Formula & Space group & System & Functional & Remark & Result \\
\hline
NiSi$_{2}$(111)/single-layer GeSe contact & - & - & ML-r2SCAN+rVV10 with HSE06 band edges & this method failed a lab check & Schottky barrier height for electrons 1.02 eV \\
K3La3Si2GeO12 & Pm & interstitial O & ML-r2SCAN with HSE06 band edges & further charges may be stable & ε(+/0) − E$_{v}$ 1.03 eV \\